The room-temperature ML-estimated elastic constant C44 in Fm-3m SiSbRu is 76 GPa.
The ML-estimated elastic stiffness c_44 of Bi0.15Tb0.85TaO4 is generally given as 58 GPa.
The room-temperature ML-estimated C44 of ScB2Rh2C is 33.7 GPa.
We note that Ba5Si6CO19 has an ML-estimated elastic stiffness constant C44 of 33.5 GPa.
Yes — the room-temperature ML-estimated elastic constant C44 of LiBrO3 is 18.4 GPa.